Predictions of a model fitted to DFT for real and hypothetical materials (not calculations):

Compound & Symmetry & Functional & Hole eff. mass [mₑ] \\
\hline
KCaBO3 & P-1 & ML-r²SCAN & 4.9 \\
CsV2PS10 & Pc & ML-r2SCAN+rVV10 & 7.0 \\
MgZrAs2Se6 & Pm & ML-r2SCAN+rVV10 & 0.67 \\
Rb2Cd2GaPo2Se3 & P-1 & ML-r2SCAN+rVV10 & 1.13 \\